A machine-learned model estimated all of the following values to approximate the stated functional; they are not calculations or measurements. Some random noise has been added.

With the estimated HSE06 functional, the pair stabilization energy (energy saved by combining two neutral defects into a neutral complex) for substitutional O on the S site next to Si substituting for S in monolayer WS2 works out to about 0.5 eV.
The segregation energy (negative when the best interface site is more stable than a site inside the semiconductor) obtained with estimated r2SCAN for one Pt atom in an interstitial position at the interface of Ge(111) with an overlayer of Be (hcp) (remark: an idealized interface) is about -0.7 eV.
Modelling Sn on the Ge sublattice at the Ge(110) face beneath a layer of ZrRh3 (relaxed from COD 1539035) (remark: an idealized interface) with estimated r2SCAN, one finds that the dopant segregation energy (positive if the dopant prefers the semiconductor interior to every interface site) is about -0.13 eV.
When α-Al2O3 with an extra Cl atom between lattice sites sitting right next to substitutional C on the Al site (remark: all defects neutral) is treated with estimated HSE06, the pair binding energy is 6.9 eV.
For a single S atom replacing O and the Ni_Sn substitutional defect in adjacent positions in the SnO2 lattice (remark: all defects neutral), the binding energy at the estimated HSE06 level of theory is about 1.5 eV.
